Machine-learning estimates, not calculations

At the estimated HSE06 level, the nearest-neighbour configuration of Mo occupying one Hf site and Y on the Hf sublattice in monoclinic HfO2 shows a E_B (neutral) of 3.08 eV.
At the ML-estimated HSE06 level, the V_N-O_i pair in β-Si3N4 shows an energy lowering upon pairing, v_N(+1) + O_i(-2) → v_N–O_i(-1) of 4.12 eV.